Surrogate-model predictions

[surrogate HSE] Mg1 O1 (Fm-3m), defect pair of Mg-site Cd and O-site C (CdMg–CO) (remark: shallow levels aren't counted): transition level above valence band (-1/-2) = 4.37 eV